Surrogate-model predictions

At the ML-estimated HSE level, the Mn_La–C_La center in hexagonal La2O3 shows a binding energy Eb for C_La (q = +1) + Mn_La (q = +1) ⇌ (C_La–Mn_La) (q = +2) (energy released on pairing) of 0.66 eV.
At the ML-HSE level, the Na_Si–La_Zr center in zircon (ZrSiO4) shows a binding energy Eb for EF at midgap (energy released on pairing) of -0.74 eV.
At the surrogate HSE level, an interstitial vanadium atom next to an interstitial Cl atom in Si shows a binding energy Eb for EF at midgap (energy released on pairing) of 0.67 eV.
At the ML-estimated HSE level, the Li_i–V_Si center in 3C-SiC shows a binding energy Eb for V_Si (q = 0) + Li_i (q = +1) ⇌ (V_Si–Li_i) (q = +1) (energy released on pairing) of 1 eV.
At the ML-HSE level, the Li_i–Li_i center in cubic diamond (C) shows a binding energy Eb for Li_i (q = 0) + Li_i (q = +1) ⇌ (Li_i–Li_i) (q = +1) (energy released on pairing) of 1.36 eV.
According to estimated HSE, P on Al's site next to Sn on Al's site in wurtzite AlN [P63mc] has a binding energy Eb for P_Al (q = 0) + Sn_Al (q = +1) ⇌ (P_Al–Sn_Al) (q = +1) (energy released on pairing) of 0.71 eV.
At the surrogate HSE level, the Zr_Hf–Hf_O center in monoclinic HfO2 [P21/c, monoclinic] shows a binding energy Eb for Hf_O (q = +4) + Zr_Hf (q = 0) ⇌ (Hf_O–Zr_Hf) (q = +4) (energy released on pairing) of 0.28 eV.
At the estimated HSE level, As on Ga's site next to Cl on O's site in beta-Ga2O3 [C2/m] shows a binding energy Eb for As_Ga (q = +2) + Cl_O (q = +1) ⇌ (As_Ga–Cl_O) (q = +3) (energy released on pairing) of -1.03 eV.
According to surrogate HSE, the Te_O–Al_Hf center in ordered Hf0.5Zr0.5O2 [Pc, monoclinic] (an ordered alloy) has a binding energy Eb for Al_Hf (q = -1) + Te_O (q = +2) ⇌ (Al_Hf–Te_O) (q = +1) (energy released on pairing) of 2.07 eV.
According to estimated HSE, the I_O–As_O center in quartz (SiO2) [P3221, trigonal] has a binding energy Eb for As_O (q = +2) + I_O (q = +1) ⇌ (As_O–I_O) (q = +3) (energy released on pairing) of -0.29 eV.
At the ML-HSE level, the Re_Zn–Mn_Ga center in InGaZnO4 [P2/m, monoclinic] (an ordered alloy) shows a binding energy Eb for neutral defects (energy released on pairing) of 0.24 eV.
At the ML-predicted HSE level, the Be_Cd–Ba_Cd center in CdTe shows a binding energy Eb for EF at the CBM (energy released on pairing) of 0.29 eV.
According to ML-predicted HSE, the Li_i–Sn_Ga center in GaN has a binding energy Eb for neutral defects (energy released on pairing) of -0.13 eV.
According to ML-HSE, the W_Ti–Ga_Sr center in antiferrodistortive SrTiO3 has a binding energy Eb for Ga_Sr (q = 0) + W_Ti (q = +1) ⇌ (Ga_Sr–W_Ti) (q = +1) (energy released on pairing) of 0.14 eV.
According to estimated HSE, Mg on Al's site next to Mg on Al's site in α-Al2O3 [R-3c] has a binding energy Eb for neutral defects (energy released on pairing) of 0.46 eV.
According to ML-predicted HSE, the Y_Ge–K_Ge center in argutite (GeO2) has a binding energy Eb for K_Ge (q = -3) + Y_Ge (q = -1) ⇌ (K_Ge–Y_Ge) (q = -4) (energy released on pairing) of -0.76 eV.
According to ML-estimated HSE, the Sb_Ge–B_Ge center in Ge has a binding energy Eb for B_Ge (q = -1) + Sb_Ge (q = +1) ⇌ (B_Ge–Sb_Ge) (q = 0) (energy released on pairing) of 0.34 eV.
At the ML-predicted HSE level, the Be_i–F_N center in h-BN [P63/mmc, hexagonal] shows a binding energy Eb for neutral defects (energy released on pairing) of 2.58 eV.
At the ML-estimated HSE level, the Be_Si–As_N center in β-Si3N4 [P63/m, hexagonal] shows a binding energy Eb for As_N (q = +1) + Be_Si (q = -1) ⇌ (As_N–Be_Si) (q = 0) (energy released on pairing) of 3.14 eV.
At the ML-HSE level, the V_O–O_N center in sinoite (Si2N2O) shows a binding energy Eb for neutral defects (energy released on pairing) of 0.88 eV.
At the ML-predicted HSE level, the Mn_i–Al_Zn center in zinc-blende ZnS shows a binding energy Eb for Al_Zn (q = +1) + Mn_i (q = +1) ⇌ (Al_Zn–Mn_i) (q = +2) (energy released on pairing) of -0.34 eV.
According to ML-predicted HSE, the Sn_Zr–Ba_Zr center in m-ZrO2 has a binding energy Eb for neutral defects (energy released on pairing) of 0.69 eV.
At the ML-HSE level, the Mn_Sn–C_O center in alpha-SnO shows a binding energy Eb for C_O (q = +4) + Mn_Sn (q = 0) ⇌ (C_O–Mn_Sn) (q = +4) (energy released on pairing) of 1.18 eV.
At the ML-estimated HSE level, the Hf_Mg–Hf_Mg center in MgO shows a binding energy Eb for Hf_Mg (q = 0) + Hf_Mg (q = 0) ⇌ (Hf_Mg–Hf_Mg) (q = 0) (energy released on pairing) of 0.87 eV.
According to surrogate HSE, the Ta_In–Mg_Ga center in CuAu-type In0.5Ga0.5As (an ordered alloy) has a binding energy Eb for Mg_Ga (q = -1) + Ta_In (q = +2) ⇌ (Mg_Ga–Ta_In) (q = +1) (energy released on pairing) of 0.51 eV.